These calculated values have been blurred a little, so none is exact

gallium(III) nitride, indium on the gallium site neighboring cadmium on the gallium site by approximate HSE -> binding energy (positive if they attract) (Cd_Ga(-1) + In_Ga(0) → Cd_Ga–In_Ga(-1)) -0.11 eV
hexagonal La2O3 in P-3m1, F on O's site next to Ge on La's site by approximate HSE -> binding energy (positive if they attract) (F_O(+1) + Ge_La(+1) → F_O–Ge_La(+2)) -0.13 eV